Wherever a method is named below, the value is a machine-learned estimate of what it would give, not a calculation or measurement. Some random noise has been added.

The surrogate HSE06 result for the neutral-interstitial binding energy of interstitial Pt added to the vacancy-centred B2V cluster in diamond-cubic Ge (Fd-3m) is about 4.4 eV.
Evaluating the relaxed work of separation (impurity left on the energetically preferred surface) for the rhenium(0001)/MnP-type palladium monosilicide (011) interface with O at 0.58 monolayer coverage (remark: not checked against measurements) with surrogate r2SCAN gives 1.0 J/m2.
Applied to the ScIr/silicon(111) heterointerface hosting an interstitial Fe atom (remark: an idealized interface), surrogate r2SCAN gives the dopant segregation energy (best interface site relative to the semiconductor interior, negative if the interface is preferred) as about -2.2 eV.
Within surrogate r2SCAN, the interfacial work of separation for lanthanum(111) bonded to rock salt-type tantalum carbide (110) with 5.9 Si atoms per square nanometre in between (remark: not checked against measurements) comes to 3.26 J/m2.
Using surrogate r2SCAN+rVV10, we find that the work of separation after relaxation for the bismuth(0001)/monoclinic tungsten trioxide-type tungsten trioxide (-101) interface with C at a coverage of 1 ML (remark: this method failed a lab check: a work of adhesion's change between two substrates) is about 0.2 J/m2.
Modelling a substitutional As atom at the interface between YRh2 (relaxed from COD 1537870) and silicon(001) (remark: an idealized interface) with surrogate r2SCAN, one finds that the interfacial dopant segregation energy is -1.0 eV.
Using surrogate HSE06, we find that the Eb for neutral pair from neutral constituents (energy cost of separating the pair) for a substitutional Ca impurity next to a substitutional B impurity in diamond-cubic germanium is 0.88 eV.
The entry for tin(100)/titanium disilicide (001) (C54 type) with a sheet density of 6.8e14 Cl atoms per cm² between film and substrate (remark: not checked against measurements) records the surrogate r2SCAN relaxed adhesion energy (work per area to split the interface, minimized over which surface keeps the impurity) as 0.1 J/m2.
Based on surrogate r2SCAN, the solute segregation energy (energy with the dopant at its preferred interface site less that with it in the semiconductor) for one Au atom in an interstitial position where dinickel germanide (Co2Si type) meets germanium(110) (remark: an idealized interface) is estimated at -2.64 eV.
